About these data: all values are estimated by a machine-learned model of the named method and are neither calculated nor measured. Some random noise has been added.

The surrogate DFT-HSE06 functional places the binding energy (positive if they attract) (between neutral defects) for the Nᵢ–Coᵢ complex in zinc blende SiGe (F4̄3m, #216, compositionally ordered alloy) at 1.8 eV.
What does surrogate r2SCAN+rVV10 give for the relaxed adhesion energy (work per area to split the interface, minimized over which surface keeps the impurity) of Pd(001) on SrMoO3(110) with 1/3 ML of nitrogen trapped beneath the film (remark: this method has passed no lab check, and failed one on pairs that react)? 1.56 J/m^2.
The predicted impurity-modified work of separation for a layer of RuAl(110) on a substrate of B-terminated ZrB2(0001) with titanium impurities at 4.2e14 cm⁻² sandwiched between them (remark: not checked against measurements), using surrogate DFT-r2SCAN, is 2.9 J/m^2.
The surrogate r2SCAN+rVV10 number for the relaxed work of adhesion of the Ru(0001)/PbO(001) junction incorporating 3.2 atoms of nitrogen per square nanometre (remark: this method failed a lab check: a work of adhesion's change between two substrates) is 0.6 J/m^2.
If you need the relaxed work of adhesion for the Cu(111)/NaTaO3(010) interface after the addition of 2.2e14 atoms/cm² of chromium (remark: not checked against measurements), surrogate DFT-r2SCAN gives about 1.01 J/m^2.
The predicted binding energy of the complex (> 0 is attractive) for neutral pair from neutral constituents for Ga on Si's site next to interstitial Co in diamond cubic Si (Fd-3m), using surrogate DFT-HSE06, is 1.27 eV.
For the Pd_i–P_O center in alpha-quartz SiO2 (P3221), surrogate DFT-HSE06 gives the E_bind (neutral defects, > 0 is attractive) as 5.3 eV.
The value we adopt for the surrogate r2SCAN+rVV10 relaxed work of adhesion of W(110) bonded to NbN(110) with aluminum at a coverage of 0.42 ML in between (remark: this method has passed no lab check, and failed one on pairs that react) is 4.1 J/m^2.
The surrogate DFT-r2SCAN prediction for the impurity-modified work of separation of the Ru(0001)/BaSO4(100) boundary decorated with 7.8 atoms of boron per square nanometre (remark: not checked against measurements) is 0.28 J/m^2.
The association energy (> 0 is attractive) for neutral pair from neutral constituents for interstitial N next to interstitial N in diamond-cubic Ge (Fd-3m), according to surrogate DFT-HSE06, is 1.92 eV.
Surrogate r2SCAN+rVV10 | Ba(110) bonded to Ni2Si(100) with an amount of chlorine equivalent to 1.33 ML in between (remark: this method has passed no lab check, and failed one on pairs that react) | relaxed work of separation | about 2.02 J/m^2
Result for a Sr–Ag defect pair (Sr_Y–Ag_i) in C-type yttrium(III) oxide, surrogate DFT-HSE06 level, binding energy (positive if they attract) (between neutral defects): about 4.89 eV.
